None of the values below was calculated or measured; each is a machine-learned estimate of what the named method would yield. Some random noise has been added.

Based on surrogate r2SCAN+rVV10, the relaxed work of separation for the copper(001)/B-terminated tantalum diboride (0001) interface after the addition of a sheet density of 7.6e14 sulfur atoms per cm² (remark: this method has passed no lab check, and failed one on pairs that react) is estimated at 0.52 J/m2.
Turning to a dopant-vacancy complex of composition GaZn3V in diamond cubic Si, the surrogate HSE06 cluster binding energy (isolated neutral vacancy and dopants minus the neutral cluster) amounts to 6.4 eV.
Within surrogate r2SCAN, the segregation energy (minimum dopant energy over interface sites minus its energy within the semiconductor) for an interstitial chlorine atom at the interface of trivanadium silicide (A15) on germanium(100) (remark: an idealized interface) comes to -3.8 eV.
Entry for the molybdenum(110)/N-terminated ditantalum nitride (11-21) interface with sulfur at a coverage of 0.12 ML (remark: not checked against measurements): surrogate r2SCAN separation energy per unit area (after relaxation, impurity kept on the side that minimizes the energy) = about 2.58 J/m2.
The surrogate r2SCAN+rVV10 functional places the relaxed separation work (lower of the values for leaving the impurity on the film or on the substrate) for the rhodium(001)/β-gallia-structured gallium oxide (100) interface after the addition of hydrogen at an areal density of 11.4 nm^-2 (remark: this method failed a lab check: a work of adhesion's change between two substrates) at about 0.9 J/m2.
The surrogate r2SCAN+rVV10 value of the relaxed separation work (lower of the values for leaving the impurity on the film or on the substrate) for the interface between magnesium(0001) and yttrium oxyfluoride (0001) containing a sheet density of 1.2e15 sulfur atoms per cm² (remark: this method failed a lab check: a work of adhesion's change between two substrates) is 0.3 J/m2.
Estimated complex binding energy (neutral pair from neutral constituents, energy released on pairing) for a carbon substitutional on tin complexed with a scandium substitutional on tin (C_Sn–Sc_Sn) in rutile SnO2 (surrogate HSE06): 0.6 eV.
Going by surrogate r2SCAN, the segregation energy (best interface site versus semiconductor bulk, negative values favour pile-up) for platinum digermanide (CaCl2 type) on silicon(110) with interstitial oxygen at the interface (remark: an idealized interface) should be -0.4 eV.
System: a single vanadium interstitial trapped by a vacancy with two Mg on neighbouring lattice sites in Ge (germanium) (remark: all defects neutral); functional: surrogate HSE06; binding energy of the added interstitial: 2.2 eV.
The surrogate HSE06 number for the association energy for neutral defects (positive = bound) of Al on Si's site next to O on Si's site in diamond cubic Si (Fd-3m) is 1.3 eV.
Surrogate HSE06 predicts the binding energy E_b (neutral pair from neutral constituents, positive means attraction) for H_Se–Nb_Zn in zincblende ZnSe (F4̄3m) to be about 1.7 eV.
Question: For thulium (hcp) on SiGe(100) with the boron-on-Si substitution at the interface (remark: an idealized interface), what is the dopant segregation energy (best interface site relative to the semiconductor interior, negative if the interface is preferred) in surrogate r2SCAN? Answer: about -0.6 eV.
Note on a vacancy of La next to interstitial F in rhombohedral LaAlO3 (R-3c): E_bind for neutral pair from neutral constituents (energy cost of separating the pair) with surrogate HSE06 is about 1.2 eV.
The entry for the Al(i)–S(i) center in diamond-cubic germanium records the surrogate HSE06 pair binding energy for neutral pair from neutral constituents (positive if bound) as about 1.55 eV.
